Estimated by a model fitted to DFT

monoclinic HfO2 in P2_1/c, complex formed by Cu at an interstitial site and a Na-on-Hf substitution (Cu_i–Na_Hf) / ML-estimated hybrid DFT (HSE06) / E_bind for Na_Hf^-3 + Cu_i^+2 ⇌ (Na_Hf-Cu_i)^-1 (> 0 is attractive): 2.31 eV
rhombohedral LaAlO3 in R-3c, complex formed by an O vacancy defect and a Na-on-La substitution (Vac_O–Na_La) / ML-estimated hybrid DFT (HSE06) / E_bind for Na_La^0 + Vac_O^+2 ⇌ (Na_La-Vac_O)^+2 (> 0 is attractive): 0.54 eV
wurtzite GaN, complex formed by Cu at an interstitial site and an In-on-Ga substitution (Cu_i–In_Ga) / ML-estimated hybrid DFT (HSE06) / E_bind for In_Ga^0 + Cu_i^-1 ⇌ (In_Ga-Cu_i)^-1 (> 0 is attractive): 0.18 eV
beta-Ga2O3 in C2/m, complex formed by F at an interstitial site and a Ge-on-Ga substitution (F_i–Ge_Ga) / surrogate hybrid DFT (HSE06) / E_bind for Ge_Ga^+1 + F_i^-1 ⇌ (Ge_Ga-F_i)^0 (> 0 is attractive): 0.49 eV
4H-SiC in P6_3mc, complex formed by Be at an interstitial site and an O-on-C substitution (Be_i–O_C) / estimated hybrid DFT (HSE06) / E_bind for O_C^0 + Be_i^0 ⇌ (O_C-Be_i)^0 (> 0 is attractive): 1.34 eV
α-quartz SiO2 in P3_221, complex formed by an O self-interstitial and Be at an interstitial site (O_i–Be_i) / ML-predicted hybrid DFT (HSE06) / E_bind for Be_i^+2 + O_i^-1 ⇌ (Be_i-O_i)^+1 (> 0 is attractive): 3.61 eV
w-AlN, complex formed by a W-on-Al substitution and a Be-on-Al substitution (W_Al–Be_Al) / ML-hybrid DFT (HSE06) / E_bind for neutral pair from neutral constituents (> 0 is attractive): 3.56 eV
Si-I, complex formed by vanadium at an interstitial site and a substitutional As atom / ML-predicted hybrid DFT (HSE06) / E_bind for neutral pair from neutral constituents (> 0 is attractive): 0.49 eV
zinc blende InP in F-43m, complex formed by a Zr-on-In substitution and an O-on-P substitution (Zr_In–O_P) / estimated hybrid DFT (HSE06) / E_bind for O_P^0 + Zr_In^+1 + e⁻ ⇌ (O_P-Zr_In)^0 (> 0 is attractive): 0.65 eV
wurtzite ZnO, complex formed by a Sn-on-Zn substitution and an As-on-O substitution (Sn_Zn–As_O) / estimated hybrid DFT (HSE06) / E_bind for neutral pair from neutral constituents (> 0 is attractive): 2.35 eV
quartz-type GeO2, complex formed by K at an interstitial site and a S-on-O substitution (K_i–S_O) / ML-estimated hybrid DFT (HSE06) / E_bind for n-type limit, EF = Ec (> 0 is attractive): 0.51 eV
HfSiO4 in I4_1/amd, complex formed by H at an interstitial site and Be at an interstitial site (H_i–Be_i) / surrogate hybrid DFT (HSE06) / E_bind for Be_i^-2 + H_i^-1 ⇌ (Be_i-H_i)^-3 (> 0 is attractive): 0.07 eV